crystal & space group & system & method & remark & result \\
\hline
In (101)/BaF₂ (111) stack & - & - & ML-r2SCAN+rVV10 with HSE06 band edges & - & ΦBn 3.01 eV \\
monolayer ZrNCl on Sb(01-12) & - & - & ML-r2SCAN+rVV10 & - & energy per unit area to separate the interface into unrelaxed slabs 0.27 J/m^2 \\
strontium nitrate (Sr(NO₃)₂) & Pa-3 & F atom occupying an O lattice site (F_{O}) & ML-HSE06 & further charges may be stable & (+1/0) thermodynamic transition level above the valence band edge 2.05 eV \\
Ti₂NbO₆ & P4₂/mnm & neutral O vacancy (V_{O}), μ_O at the O-rich limit & ML-r2SCAN & - & formation energy E_f 5.73 eV \\
NaLiS & I4₁md & - & ML-r2SCAN & - & ε_elec from r2SCAN 3.51 \\
amorphous Ca₀.₈Nb₀.₂O₁.₁₁N₀.₁₂/InSb interface & - & - & ML-r2SCAN with hybrid band edges & a learned potential made the glass; this method failed a lab check & electron barrier height 2.74 eV \\
amorphous Zr–Si (9 at.% Zr and 91 at.% Si, ρ = 2.479 g/cm³) & - & - & ML-r2SCAN+rVV10 & a learned potential made the glass & Young's modulus of elasticity 122 GPa \\
Al0.1875Ga0.8125N/In0.375Ga0.625N on ZnO(0001) & - & - & ML-HSE06 with spin–orbit coupling & this method failed a lab check & Ev(Al₀.₁₈₇₅Ga₀.₈₁₂₅N) - Ev(In₀.₃₇₅Ga₀.₆₂₅N) -0.42 eV \\
C7H7Cl2CuNO & P-1 & - & ML-r2SCAN+rVV10 & - & elastic shear modulus 6.7 GPa \\
CaSiAs₂ & I-42d & La atom occupying a Ca lattice site (La_{Ca}) & ML-r2SCAN with HSE06 band edges & further charges may be stable & (+1/0) thermodynamic transition level above the valence band edge 1.44 eV \\
MgSeTe (Te content 56.25%)/In₀.₄₃₇₅Al₀.₁₈₇₅Ga₀.₃₇₅As heterojunction grown on GaSb(110) & - & - & ML-HSE06 with spin–orbit coupling & this method failed a lab check & Ev(MgSe₀.₄₃₇₅Te₀.₅₆₂₅) - Ev(In₀.₄₃₇₅Al₀.₁₈₇₅Ga₀.₃₇₅As) -1.07 eV \\
PbHgO2 & Cmcm & at 300 K & ML-r2SCAN & - & isotopically pure lattice thermal conductivity 3.01 W/(m·K) \\
C₂Br₈ClN₅O & P-1 & - & ML-HSE06 & - & estimated Eg 3.03 eV \\
tetragonal MgF₂ (110) deposited on body-centered cubic Li (110), fit 2 & - & - & ML-r2SCAN+rVV10 & this method failed a lab check & work of separation per unit area 0.91 J/m^2 \\
CdAl₄P₄Te & P4/mbm & - & ML-r2SCAN+rVV10 & - & formation energy per atom -0.59 eV/atom \\
Cu₆SiAl₅ & Cmmm & - & ML-r2SCAN & without LO-TO splitting & highest-frequency Γ mode without LO–TO splitting 364 cm-1 \\
aluminum phosphide (AlP) & F-43m & (311)-oriented surface & ML-r2SCAN & - & ionization potential 5.62 eV \\
amorphous Si-La-O-N (cation ratio Si:La = 95:5, N/(N+O) = 0.33) & - & - & ML-HSE06 & a learned potential made the glass & estimated bandgap with tail states 4.49 eV \\
Ca₄BePo₅ & P2₁ & - & ML-r2SCAN & - & estimated Eg 1.86 eV \\
Ac₄La₆Ga₅N₁₅ & Immm & - & ML-HSE06 with spin-orbit coupling where it matters, averaged at 300 K, over all directions & - & direction-averaged hole mass from HSE06 0.99 m₀ \\
Pt impurity in Al at T = 700 K & - & - & ML-r2SCAN & - & Gibbs energy of GB segregation -0.56 eV \\
BaSbSe₂ & P4/mmm & - & ML-r2SCAN+rVV10 & - & plasma frequency ωp 5.33 eV \\
Y4Mg3Ru & P4/mmm & - & ML-LDA & - & elastic shear modulus 27.9 GPa \\
Cu3Au(111) on ZrO2(001) (tetragonal zirconia structure) & - & - & ML-r2SCAN+rVV10 with HSE06 band edges & - & ΦBn 1.23 eV \\
Ra₃Ca₉U₄P₄N₁₂ & I4/mmm & Nd atom occupying a Ca lattice site (Nd_{Ca}) & ML-r2SCAN with HSE06 band edges & further charges may be stable; 4f levels left out & (+1/0) thermodynamic transition level above the valence band edge 1.25 eV \\
Ba₅TaSb₅ & Pbcm & interstitial Ba diffusion, ion charge: 2, path: the easiest & ML-HSE06 on a learned potential's paths & - & barrier height for migration 0.52 eV \\
Ni₃Cu₄Ge₄ & Immm & (121)-oriented surface & ML-BEEF-vdW, on RPBE's structures & - & E_ads of OH (BEEF-vdW) -0.01 eV \\
Ge₃P₄ & I-42m & (100)-oriented surface & ML-r2SCAN & - & γ_surf 0.57 J/m^2 \\
Si₂H₈Cl₃CdN & P2₁/c & - & ML-r2SCAN+rVV10 & - & elastic shear modulus 5.7 GPa \\
Li (110)/anatase-type TiO₂ (101) stack & - & - & ML-r2SCAN+rVV10 & this method failed a lab check & interface separation energy 1.78 J/m^2 \\
amorphous ZrO₂ with a crystalline MoNbN₂ metal gate & - & - & ML-r2SCAN & a learned potential made the glass; this method failed a lab check & EWF 3.71 eV \\
amorphous ScSiAlOx (Sc:Si:Al = 69:29:2) & - & - & ML-r2SCAN with HSE06's shift & a learned potential made the glass; this method failed a lab check & estimated Tauc gap 5.76 eV \\